Predictions of a model fitted to DFT for known or invented materials (not calculations)

Calculations on the TaN-terminated Ta2N(10−11)–Mo(110) interface with ML-r²SCAN+rVV10 (remark: this method failed a lab check) yield a work of separation of 3.81 J/m². With ML-r²SCAN+rVV10, we obtain for the MgO(001)–Pt(111) interface (remark: this method failed a lab check) a work of separation of 0.99 J/m². Calculations on the NbO(110)–W(110) interface with ML-r²SCAN+rVV10 (remark: this method failed a lab check) yield a work of separation of 3.82 J/m². With ML-r²SCAN+rVV10, we obtain for Re(0001) on SiO2(0001) (quartz structure) (remark: this method failed a lab check) a work of separation of 0.33 J/m². With ML-r²SCAN+rVV10, we obtain for the Li2SiO3(100)–Au(001) interface (remark: this method failed a lab check) a work of separation of 0.51 J/m². With ML-r²SCAN+rVV10, we obtain for Au(001) on Ca-ended CaTiO3(010) (orthorhombic perovskite structure) (remark: this method failed a lab check) a work of separation of 0.85 J/m². Calculations on Cu3Au(111) on LiF(001) (rock salt structure) with ML-r²SCAN+rVV10 (remark: this method failed a lab check) yield a work of separation of 0.37 J/m². With ML-r²SCAN+rVV10, we obtain for the B-terminated TiB2(0001)–Ti(0001) interface (remark: this method failed a lab check) a work of separation of 6.59 J/m².